Within ML-r²SCAN, PrLiGe2 in Pnma is found to have a Drude plasma energy ħΩ_p of 2.38 eV.
The (110) facet of SnRu2La5 in I4/mcm was studied in ML-r²SCAN, where its workfunction equals 2.66 eV.
The (112) surface of CaTa2SiN in Cmcm was studied in ML-RPBE, where its RPBE ΔE_ads(*H) equals -1.10 eV.
Within ML-r²SCAN, Ni9Ga2As in P4/mmm is found to have a Drude plasma energy ħΩ_p of 2.23 eV.
The (10-10) surface of Al3BC3 in P63/mmc was studied in ML-r²SCAN, where its ionization potential (IP) equals 4.68 eV.
Pt8ReO4(AsO4)(SO4)6 in P-4 was studied in ML-HSE, where its estimated electronic band gap equals 1.63 eV.
Within ML-r²SCAN, Zr2Nb3Hf4 in Cmce is found to have a shear modulus of 34.6 GPa.
Within ML-HSE06 + SOC, the GaAs/In0.1875Al0.3125Ga0.5As heterojunction on GaAs(001) (remark: this method failed a lab check) is found to have a conduction band offset (In0.1875Al0.3125Ga0.5As relative to GaAs) of 0.13 eV.
a HfSi contact to AlGaAs2(110) was studied in ML-r²SCAN, where its interfacial energy per unit area (γ_int) equals 1.02 J/m².
Within ML-r²SCAN, the (312) facet of Sr2As in I4/mcm is found to have a surface energy γ of 0.52 J/m².
Within ML-r²SCAN, the (0001) facet of SnZnTeO6 in P312 is found to have an ionization potential (IP) of 8.02 eV.
Within ML-r2SCAN+rVV10 with HSE06 band edges, P21/m NbSe3(10-1) on I4/mcm KN3(112) (remark: this method failed a lab check) is found to have an n-type Schottky barrier height of 4.15 eV.